| formula | method | remark | result |
|---|---|---|---|
| La0.5Bi0.5Sc0.5In0.5O3/BaSnO3 on BaSnO3(001) | an ML model of a dielectric-dependent hybrid + spin-orbit coupling | this method failed a lab check | ΔE<sub>v</sub> (La<sub>0.5</sub>Bi<sub>0.5</sub>Sc<sub>0.5</sub>In<sub>0.5</sub>O<sub>3</sub> relative to BaSnO<sub>3</sub>) 1.2 eV |
| BaSnO<sub>3</sub>/YScS<sub>3</sub> heterojunction on a (001) SrTiO<sub>3</sub> substrate | an ML model of a dielectric-dependent hybrid + spin-orbit coupling | this method failed a lab check | ΔE<sub>v</sub> (BaSnO<sub>3</sub> relative to YScS<sub>3</sub>) -0.8 eV |
| LaSc<sub>0.5</sub>In<sub>0.5</sub>O<sub>3</sub>/PbSnO<sub>3</sub> heterojunction on a (001) SrSnO<sub>3</sub> substrate | an ML model of a dielectric-dependent hybrid + spin-orbit coupling | this method failed a lab check | ΔE<sub>v</sub> (LaSc<sub>0.5</sub>In<sub>0.5</sub>O<sub>3</sub> relative to PbSnO<sub>3</sub>) -0.6 eV |
| SrHfO3/KTa0.75Sb0.25O3 on BaSn0.25Ti0.75O3(001) | an ML model of a dielectric-dependent hybrid + spin-orbit coupling | this method failed a lab check | ΔE<sub>v</sub> (SrHfO<sub>3</sub> relative to KTa<sub>0.75</sub>Sb<sub>0.25</sub>O<sub>3</sub>) -0.1 eV |
| BiAl0.25Sc0.75O3/Ba0.5Ca0.5HfO3 on KNbO3(001) | an ML model of a dielectric-dependent hybrid + spin-orbit coupling | this method failed a lab check | ΔE<sub>v</sub> (BiAl<sub>0.25</sub>Sc<sub>0.75</sub>O<sub>3</sub> relative to Ba<sub>0.5</sub>Ca<sub>0.5</sub>HfO<sub>3</sub>) 1.3 eV |
| β-Ga<sub>2</sub>O<sub>3</sub>/β-Al<sub>0.75</sub>In<sub>0.5</sub>Ga<sub>0.75</sub>O<sub>3</sub> heterojunction on a (010) β-Al<sub>0.5</sub>In<sub>0.5</sub>GaO<sub>3</sub> substrate | an ML model of a dielectric-dependent hybrid + spin-orbit coupling | this method failed a lab check | ΔE<sub>v</sub> (β-Ga<sub>2</sub>O<sub>3</sub> relative to β-Al<sub>0.75</sub>In<sub>0.5</sub>Ga<sub>0.75</sub>O<sub>3</sub>) 0.0 eV |
| KNbO<sub>3</sub>/SrHfO<sub>3</sub> heterojunction on a (001) BiScO<sub>3</sub> substrate | an ML model of a dielectric-dependent hybrid + spin-orbit coupling | this method failed a lab check | ΔE<sub>v</sub> (KNbO<sub>3</sub> relative to SrHfO<sub>3</sub>) 0.6 eV |
| LaAl<sub>0.5</sub>Sc<sub>0.5</sub>O<sub>3</sub>/AgNbO<sub>3</sub> heterojunction on a (001) Ba<sub>0.5</sub>Sr<sub>0.5</sub>Zr<sub>0.5</sub>Ti<sub>0.5</sub>O<sub>3</sub> substrate | an ML model of a dielectric-dependent hybrid + spin-orbit coupling | this method failed a lab check | ΔE<sub>v</sub> (LaAl<sub>0.5</sub>Sc<sub>0.5</sub>O<sub>3</sub> relative to AgNbO<sub>3</sub>) -0.9 eV |
| β-(In<sub>0.25</sub>Ga<sub>0.75</sub>)<sub>2</sub>O<sub>3</sub>/β-AlIn<sub>0.5</sub>Ga<sub>0.5</sub>O<sub>3</sub> heterojunction on a (−201) β-Ga<sub>2</sub>O<sub>3</sub> substrate | an ML model of a dielectric-dependent hybrid + spin-orbit coupling | this method failed a lab check | ΔE<sub>v</sub> (β-In<sub>0.5</sub>Ga<sub>1.5</sub>O<sub>3</sub> relative to β-AlIn<sub>0.5</sub>Ga<sub>0.5</sub>O<sub>3</sub>) 0.1 eV |
| La<sub>0.5</sub>Y<sub>0.5</sub>ScO<sub>3</sub>/Ca<sub>0.5</sub>Pb<sub>0.5</sub>SnO<sub>3</sub> heterojunction on a (001) Sr<sub>0.5</sub>Pb<sub>0.5</sub>HfO<sub>3</sub> substrate | an ML model of a dielectric-dependent hybrid + spin-orbit coupling | this method failed a lab check | ΔE<sub>v</sub> (La<sub>0.5</sub>Y<sub>0.5</sub>ScO<sub>3</sub> relative to Ca<sub>0.5</sub>Pb<sub>0.5</sub>SnO<sub>3</sub>) -0.6 eV |
| β-(Al<sub>0.375</sub>Ga<sub>0.625</sub>)<sub>2</sub>O<sub>3</sub>/β-Al<sub>0.75</sub>In<sub>0.5</sub>Ga<sub>0.75</sub>O<sub>3</sub> heterojunction on a (−201) β-Al<sub>0.25</sub>Ga<sub>1.75</sub>O<sub>3</sub> substrate | an ML model of a dielectric-dependent hybrid + spin-orbit coupling | this method failed a lab check | ΔE<sub>v</sub> (β-Al<sub>0.75</sub>Ga<sub>1.25</sub>O<sub>3</sub> relative to β-Al<sub>0.75</sub>In<sub>0.5</sub>Ga<sub>0.75</sub>O<sub>3</sub>) -0.4 eV |
| β-(Al<sub>0.125</sub>Ga<sub>0.875</sub>)<sub>2</sub>O<sub>3</sub>/β-Al<sub>0.5</sub>In<sub>0.5</sub>GaO<sub>3</sub> heterojunction on a (−201) β-Al<sub>0.5</sub>Sc<sub>1.5</sub>O<sub>3</sub> substrate | an ML model of a dielectric-dependent hybrid + spin-orbit coupling | this method failed a lab check | ΔE<sub>v</sub> (β-Al<sub>0.25</sub>Ga<sub>1.75</sub>O<sub>3</sub> relative to β-Al<sub>0.5</sub>In<sub>0.5</sub>GaO<sub>3</sub>) -0.4 eV |
| β-Al<sub>1.25</sub>In<sub>0.25</sub>Ga<sub>0.5</sub>O<sub>3</sub>/β-(Al<sub>0.75</sub>Ga<sub>0.25</sub>)<sub>2</sub>O<sub>3</sub> heterojunction on a (010) β-Ga<sub>2</sub>O<sub>3</sub> substrate | an ML model of a dielectric-dependent hybrid + spin-orbit coupling | this method failed a lab check | ΔE<sub>v</sub> (β-Al<sub>1.25</sub>In<sub>0.25</sub>Ga<sub>0.5</sub>O<sub>3</sub> relative to β-Al<sub>1.5</sub>Ga<sub>0.5</sub>O<sub>3</sub>) 0.0 eV |
| β-Al<sub>0.75</sub>In<sub>0.25</sub>GaO<sub>3</sub>/β-(Al<sub>0.75</sub>Ga<sub>0.25</sub>)<sub>2</sub>O<sub>3</sub> heterojunction on a (010) β-Al<sub>1.25</sub>In<sub>0.5</sub>Ga<sub>0.25</sub>O<sub>3</sub> substrate | an ML model of a dielectric-dependent hybrid + spin-orbit coupling | this method failed a lab check | ΔE<sub>v</sub> (β-Al<sub>0.75</sub>In<sub>0.25</sub>GaO<sub>3</sub> relative to β-Al<sub>1.5</sub>Ga<sub>0.5</sub>O<sub>3</sub>) 0.2 eV |
| AgNbO<sub>3</sub>/BaSnO<sub>3</sub> heterojunction on a (001) SrTiO<sub>3</sub> substrate | an ML model of a dielectric-dependent hybrid + spin-orbit coupling | this method failed a lab check | ΔE<sub>v</sub> (AgNbO<sub>3</sub> relative to BaSnO<sub>3</sub>) 1.4 eV |
| β-Al0.25In0.5Ga1.25O3/β-AlGaO3 on β-Al1.5In0.5O3(001) | an ML model of a dielectric-dependent hybrid + spin-orbit coupling | this method failed a lab check | ΔE<sub>v</sub> (β-Al<sub>0.25</sub>In<sub>0.5</sub>Ga<sub>1.25</sub>O<sub>3</sub> relative to β-AlGaO<sub>3</sub>) 0.3 eV |